We used a machine-learned model to estimate what the named method would give for every value below; these are not calculations or measurements. Some random noise has been added.

This section concerns the O_i–Pt_Cd complex in zinc-blende cadmium telluride, whose pairing energy (positive means attraction) for neutral pair from neutral constituents in estimated HSE06 is about 1.4 eV.
Modelling a Ba$_{Si}$-Li$_{i}$ pair in zincblende carborundum with estimated HSE06, one finds that the pair binding energy for neutral defects (positive if bound) is 2.28 eV.
What does estimated HSE06 give for the complex binding energy for neutral pair from neutral constituents (positive means attraction) of the complex formed by a chlorine interstitial defect and a cobalt interstitial defect in cubic zinc monoselenide? 2.5 eV.
Question: For Li on Zn's site next to interstitial Hf in wurtzite ZnO (P63mc), what is the E_bind for neutral pair from neutral constituents (> 0 is attractive) in estimated HSE06? Answer: 4.3 eV.
